# Values estimated by a neural network for real and hypothetical materials

With ML-r2SCAN+rVV10 with HSE06 band edges, we obtain for the tetragonal NbAs (001)/tetragonal PtS (101) interface (remark: this method failed a lab check) an electron barrier height of 0.80 eV.
With ML-r2SCAN, we obtain for C4H10BrNO (010) [P21/c, #14] (from the bulk band edges) an ionisation energy of 6.31 eV.
Calculations on Y3P2Se [P-3m1, #164] with ML-r2SCAN yield a plasma frequency of 3.99 eV.
Calculations on Sc4Pt3Pd [C2221, #20] with ML-r2SCAN yield a modulus of elasticity in shear of 39.7 GPa.
Calculations on a-Si0.78Mg0.22O0.58N0.8 with ML-r2SCAN (remark: a learned potential made the glass) yield a total dielectric constant (electronic + ionic) of 8.1.
Calculations on amorphous 65.9ZrO2–15.6La2O3–18.5SiO2 (mol%) with ML-r2SCAN+rVV10 (remark: a learned potential made the glass) yield a ΔEf of -3.61 eV atom⁻¹.
Calculations on amorphous 52ZnO–48HfO2 (mol%) with ML-r2SCAN+rVV10 (remark: a learned potential made the glass) yield a modulus of elasticity of 118 GPa.
With ML-HSE06, we obtain for K8Li4Al3GaAs8 [P-1, #2] an estimated energy band gap of 1.94 eV.
With ML-r2SCAN, we obtain for crystalline MoWC2/ZrO2, interfacial oxygen 7 nm⁻² (remark: a learned potential made the glass; this method failed a lab check) an effective work function of 4.39 eV.
Calculations on InAs/In0.5625Al0.125Ga0.3125As0.25Sb0.75 on In0.375Al0.625As(001) with ML-HSE06+SOC (remark: this method failed a lab check) yield a hole barrier from InAs into In0.5625Al0.125Ga0.3125As0.25Sb0.75 of -0.67 eV.
Calculations on RbAg3HfSe4 [P-43m, #215] with ML-r2SCANh yield an ε(0) of 6.37.
With ML-r2SCAN+rVV10, we obtain for Rh(001) on Pd2Si(10−11) (Fe2P structure) (remark: this method failed a lab check) a separation work of 3.75 J m⁻².
With ML-DD-RSH-CAM, we obtain for a Mg atom occupying a Hg lattice site (MgHg) in trimercury dioxide sulfate [P31, #144] (remark: further charges may be stable) a (0/−) defect level above the top of the valence band of 3.45 eV.
With ML-r2SCAN, we obtain for LiVO3 [P2] an ε(0) of 11.7.
With ML-HSE06, we obtain for YNiSb [F-43m] an estimated energy band gap of 0.49 eV.
With ML-r2SCAN+rVV10 with HSE06 band edges, we obtain for R-3m Ba3Nb2O8(01-12) on F-43m AlSb(110) a hole barrier from Ba3Nb2O8 into AlSb of -3.69 eV.